formula, space group, theory, electron effective mass along [001] [m_0]
KBaScPoO6, P-1, ML-r2SCAN meta-GGA, 0.6
hexagonal neodymium hydroxide, -, ML-r2SCAN meta-GGA, 0.5
CsMnO4, I41/a, ML-r2SCAN meta-GGA, 7
C6H6BrNO, P21/c, ML-r2SCAN+rVV10, 4
C6H6LaIO2, P21/c, ML-r2SCAN+rVV10, 6
Cs6Li4Al6O8F25, P21/c, ML-r2SCAN meta-GGA, 21
CsAlCrF6, Imma, ML-r2SCAN+U, 4
LiTl3HgPbCl8, R-3, ML-r2SCAN+rVV10, 1.1
LiBC4O8, Cmcm, ML-r2SCAN meta-GGA, 7
ordered Cs1.5Li1.5ScW2Se8, P1, ML-r2SCAN meta-GGA, 2.7
KErS2, R-3m, ML-r2SCAN+rVV10, 0.7
PdGeS, Pca21, ML-r2SCAN meta-GGA, 0.23
scheelite-type rubidium perrhenate, -, ML-r2SCAN meta-GGA, 5
Cr2MnGeCl6, R-3, ML-r2SCAN+U+rVV10, 4
rubidium nickel fluoride, P63/mmc, ML-r2SCAN+U, 11
NaTl4Cl5, Immm, ML-r2SCAN+rVV10, 0.8
Pb(AsF6)(KF4), Pnma, ML-r2SCAN meta-GGA, 1.2
C16H12BrNO2, P-1, ML-r2SCAN meta-GGA, 5
PbCeV2O8, I-4m2, ML-r2SCAN meta-GGA, 23
PbRu(VO4)2(SO4), Cc, ML-r2SCAN meta-GGA, 6
Tm2Mo2O7, Pnnm, ML-r2SCAN+U, 1.4
MgGa2N2, P63/mmc, ML-r2SCAN meta-GGA, 0.15
H4RaN2, I41/amd, ML-r2SCAN meta-GGA, 0.4
YIn2ScO6, R3, ML-r2SCAN meta-GGA, 0.4
Ni3Sn2V(PO4)6, R3, ML-r2SCAN+U, 19
Pb2LiI5, I4/mcm, ML-r2SCAN+rVV10, 1.9
Sc17TiMo3O36, P1, ML-r2SCAN meta-GGA, 9
ZnSiAs2, I-42d, ML-r2SCAN meta-GGA, 0.5
PbMnI4, C2/m, ML-r2SCAN+U+rVV10, 1.0
Th2(CN2)N2, I4/mmm, ML-r2SCAN meta-GGA, 1.2
erbium orthoborate, R-3c, ML-r2SCAN meta-GGA, 0.7
Ga5AgTe4S4, I-4, ML-r2SCAN+rVV10, 0.24